Approximate values: calculated results with some random noise added.

The approximate r²SCAN value of the metastable charge-state transition level (2+/+) referenced to the VBM for the nitrogen–nitrogen complex (N_i–N_i) in monoclinic HfO2 (P2_1/c) is about 1.49 eV.
Within approximate r²SCAN, the ΔE relative to the closest pair (lowest found, q = 0, d = 3.57 Å) for the vacancy–magnesium complex (V_O–Mg_Hf) in monoclinic HfO2 comes to 1.04 eV.
When the vacancy–sulfur complex (V_Si–S_O) in alpha-quartz SiO2 (P3_221) (remark: the host may rearrange around v_Si(-2)) is treated with approximate PBE0, the pair binding energy ((S_O–V_Si)^2- formed from S_O^0 + V_Si^2-, isolated defects minus complex) is about 4.6 eV.
Question: For orthorhombic strontium bismuth tantalate (100) grown on cubic argon(100), what is the conduction band offset of SrBi2Ta2O9 with respect to Ar in approximate r²SCAN+rVV10 with HSE06 band edges? Answer: about -3.9 eV.
The approximate r²SCAN+rVV10 with HSE06 band edges data give the valence band offset of Mo0.5W0.5Se2 with respect to HfSeS for HfSeS on Mo0.5W0.5Se2 (remark: this method failed a lab check: barrier for holes) as 0.8 eV.
